Pd6Ga2B (Fm-3m), (110) surface
functional: ML-DFT-r2SCAN
DFT-r2SCAN adsorption energy of atomic hydrogen: -0.4 eV

InGaSb (In fraction 0.4375)/AlAsSb (Sb fraction 0.75) heterojunction on a (110) In0.3125Al0.6875Sb substrate
functional: ML-HSE06+SOC
remark: this method failed a lab check
conduction-band edge of AlAs0.25Sb0.75 above that of In0.4375Ga0.5625Sb: 0.5 eV

C26H22Br2N2O2 (P-1), (10-3) surface
functional: ML-DFT-r2SCAN
γ_surf: 0.1 J/m2

tetragonal Al2CoNi5 (I4/mmm)
functional: ML-DFT-r2SCAN
bulk modulus: 198 GPa

monoclinic CuPt2S4 (P2/m), hydrogen interstitial (H_i)
functional: ML-DD-RSH-CAM
remark: further charges may be stable
donor level (+/0) above E_v: 0.9 eV

FePd (100) [P4/mmm]/HfSe2 (0001) [P-3m1] interface
functional: ML-r2SCAN+rVV10 with HSE06 band edges
remark: this method failed a lab check
E_c − E_F at the interface: 0.2 eV

1L ZrSe3 on a VSe2 electrode
functional: ML-r2SCAN+rVV10 with HSE06 band edges
remark: this method failed a lab check
E_c − E_F at the interface: 0.6 eV

cubic Mn2S4Sn(110) slab (Fd-3m)
functional: ML-DFT-r2SCAN
γ_surf: 0.5 J/m2

monoclinic Ac3CdCs6Pu3Se12Te (P2/m)
functional: ML-r2SCAN+rVV10
CBM effective mass: 17 m0

La2CrC2 (P42/mnm)
functional: ML-DFT-r2SCAN
formation energy per atom: -0.2 eV per atom

Al3Sb5Te2Se2 (Fdd2)
functional: ML-r2SCAN+rVV10
bulk modulus: 28 GPa

tetragonal CeGe3S9Sc (P4/mcc)
functional: ML-DFT-r2SCAN
formation energy per atom: -1.0 eV per atom